Properties predicted by machine learning for possibly hypothetical materials (not simulated directly)

ML-r2SCAN+SOC run on AtO3Cl (P21/c) finished: bandgap (r2SCAN, SOC included) = 1.99 eV
ML-r2SCAN run on Nb4Cl2C (Fd-3m) finished: average elastic wave velocity v_m = 3.05 km s⁻¹
ML-r2SCAN+rVV10 and r2SCAN run on Ga2Si2GeSe6S3 (R3) finished: frequency of the most intense IR-active phonon = 449 cm^-1
ML-r2SCAN+rVV10 run on Ca4Pd3Bi8 (P-4m2) finished: resistivity × MFP, worst axis = 60 ×10⁻¹⁶ Ω m²